Estimates from a network trained on simulations for known or invented materials (not simulated directly).

an ML model of the study of a defect (r2SCAN, against HSE06's band edges) run on Ag2ZnSiS4 (I-42m), Os on Ag's site (remark: further charges may be stable) finished: mid-gap defect formation energy in the most favourable chemical-potential limit = 3.21 eV
ML-r2SCAN with HSE06 band edges run on B3AlAs4 (C2), B self-interstitial (B_i), at the chemical potential limit most favorable to the defect (remark: further charges may be stable) finished: ΔH_f (E_F = E_VBM + E_g/2) = 4.64 eV
ML-r2SCAN with HSE06 band edges run on YCuO2 (P63/mmc), H in an interstitial position (H_i), at the chemical potential limit most favorable to the defect (remark: further charges may be stable) finished: ΔH_f (E_F = E_VBM + E_g/2) = 1.69 eV
ML-r2SCAN with HSE06 band edges run on Bi3SbO7 (P-1), interstitial Cu, in the growth that favours it most (remark: further charges may be stable) finished: ΔH_f (E_F = E_VBM + E_g/2) = 1.36 eV